ML-r2SCAN+rVV10 predicts that the (010) surface of SrCd2S3 (Cc) (from the bulk band edges) has an ionization energy of 5.65 eV.
ML-r2SCAN gives AuMg3Pd2Zn3 (#194) a ΔHf of -0.47 eV per atom.
ML-HSE06 gives a Mg_Ga center in Ag2GaPtS4 (#82) (remark: further charges may be stable) a trap level Et − Ev (+/0) of 0.13 eV.
ML-RPBE predicts that the (001) surface of Pt2AuAl (P4/mmm) has a RPBE adsorption energy of O of 2.57 eV.